Estimated by a model fitted to DFT

formula, functional, remark, work of separation [J/m2]
Cu (111) [Fm-3m] on top of BiGaO3 (001) [Pcca], estimated r²SCAN+rVV10, this method failed a lab check: work of separation, 0.95